Predictions of a model fitted to DFT for known or invented materials (not calculations):

When amorphous Nb0.46Ba0.16S0.38 is calculated with ML-r2SCAN+rVV10 (remark: a learned potential made the glass), the E-modulus is 66 GPa.

We ran ML-HSE06 on a S dopant on an O site (SO) in LuAl3O6 [Pnma] (remark: further charges may be stable) and found that its donor level (+1/0) above Ev is 1.60 eV.